These calculated values have been blurred a little, so none is exact.

[approximate DFT-r2SCAN] The energy change on moving the impurity from bulk silicon to the interface for a substitutional Al impurity (Ge or Si site) at the Si0.5Ge0.5-on-Si(001) interface (1.69×10¹⁴ per cm²) (remark: the alloy is an ordered stand-in) is -0.31 eV.
Estimated energy change on moving the impurity from bulk silicon to the interface for Be in place of Ge or Si at the interface of Si0.5Ge0.5 on Si(110) (0.6×10¹⁴ per cm²) (remark: the alloy is an ordered stand-in) (approximate DFT-r2SCAN): -0.61 eV.
Next is the Si0.5Ge0.5/Si(110) heterojunction with O incorporated interstitially at the interface (0.6×10¹⁴ per cm²) (remark: the alloy is an ordered stand-in), where approximate DFT-r2SCAN puts the energy change on moving the impurity from bulk silicon to the interface at -0.26 eV.
Checked the approximate DFT-r2SCAN energy change on moving the impurity from bulk germanium to the interface for the Si0.5Ge0.5/Ge(001) heterojunction with O incorporated interstitially at the interface (0.78×10¹⁴ per cm²) (remark: the alloy is an ordered stand-in) and got -1.8 eV.
Approximate DFT-r2SCAN segregation energy from bulk In0.5Ga0.5P for nitrogen sitting on arsenic or phosphorus sites where the In0.5Ga0.5P layer meets the underlying GaAs(001) (1.56×10¹⁴ per cm²): about 0.03 eV.
When the In0.5Ga0.5As/InP(001) heterojunction with an interfacial Cu interstitial (0.72×10¹⁴ per cm²) is treated with approximate DFT-r2SCAN, the segregation energy from bulk InP is about -0.09 eV.
Approximate DFT-r2SCAN puts the energy change on moving the impurity from bulk silicon to the interface for Se in place of Ge or Si at the interface of Si0.5Ge0.5 on Si(110) (1.19×10¹⁴ per cm²) (remark: the alloy is an ordered stand-in) at about -0.13 eV.
As for As in place of Ge or Si at the interface of Ge on Si0.25Ge0.75(001) (1.59×10¹⁴ per cm²) (remark: the alloy is an ordered stand-in), the energy change on moving the impurity from bulk germanium to the interface with approximate DFT-r2SCAN comes out at -0.1 eV.
With exchange and correlation described by approximate DFT-r2SCAN, the segregation energy from bulk GaAs for the GaAs/Ge(001) heterojunction with H incorporated interstitially at the interface (1.55×10¹⁴ per cm²) (remark: another sort of site lies lower) is about -0.43 eV.
The approximate DFT-r2SCAN prediction for the segregation energy from bulk In0.5Ga0.5As of tin sitting on gallium or indium sites where the In0.5Ga0.5As layer meets the underlying InP(001) (0.72×10¹⁴ per cm²) is about -0.01 eV.
Next is the Al0.25Ga0.75As/GaAs(001) heterojunction with an interfacial H interstitial (0.78×10¹⁴ per cm²), where approximate DFT-r2SCAN puts the segregation energy from bulk GaAs at -0.01 eV.
What does approximate DFT-HSE06 give for the energy change on moving the impurity from bulk germanium to the interface of substitutional C on the Ge site at the GaAs/Ge(001) interface (1.55×10¹⁴ per cm²)? -0.34 eV.
The approximate DFT-HSE06 value of the energy change on moving the impurity from bulk silicon to the interface for a substitutional B impurity (Ge or Si site) at the Si0.75Ge0.25-on-Si(001) interface (1.69×10¹⁴ per cm²) (remark: the alloy is an ordered stand-in) is -0.1 eV.
Within the approximate DFT-r2SCAN approximation, the segregation energy from bulk In0.5Al0.5As for Ge substituting for Al, Ga or In at the In0.5Al0.5As/In0.5Ga0.5As(001) interface (1.44×10¹⁴ per cm²) takes the value about -0.10 eV.
System: Mg in place of Al, Ga or In at the interface of In0.5Al0.5As on In0.5Ga0.5As(001) (0.72×10¹⁴ per cm²); functional: approximate DFT-r2SCAN; segregation energy from bulk In0.5Al0.5As: about -0.12 eV.
For a system consisting of aluminum replacing germanium or silicon at the interface between the Ge layer and the Si0.25Ge0.75(001) substrate (0.79×10¹⁴ per cm²) (remark: the alloy is an ordered stand-in), the approximate DFT-r2SCAN energy change on moving the impurity from bulk germanium to the interface is about 0.00 eV.
